# Surrogate-model predictions for materials that may not exist

The Al_Mo–Mo_Al double antisite in Al5Fe6Mo [Immm, #71] (charge: 0) was studied in ML-r²SCAN, where its E_f (close antisite pair) equals 0.1 eV.
Within ML-r²SCAN, a-Al-La-Si-O (cation ratio Al:La:Si = 43:33:24) (remark: a learned potential made the glass) is found to have an energy of formation of -3.3 eV atom⁻¹.